ML estimates for known or invented materials

We ran ML-HSE06 + spin-orbit coupling on the AlAs<sub>0.625</sub>Sb<sub>0.375</sub>–In<sub>0.9375</sub>Al<sub>0.0625</sub>P heterointerface (substrate: GaP<sub>0.1875</sub>Sb<sub>0.8125</sub>(001)) (remark: this method failed a lab check) and found that its barrier height for holes going from AlAs<sub>0.625</sub>Sb<sub>0.375</sub> to In<sub>0.9375</sub>Al<sub>0.0625</sub>P is 0.35 eV.